Estimated by a model fitted to DFT

With ML-estimated r2SCAN+rVV10, we obtain for Fm-3m Pt(111) on Ibam SiS2(010) (remark: this method failed a lab check: work of separation) an ideal work of separation of 0.7 J/m2.
With ML-estimated r2SCAN+rVV10, we obtain for the Ru(10-10)/CaZnF₄(101) interface (remark: this method failed a lab check: work of separation) an ideal work of separation of 1.2 J/m2.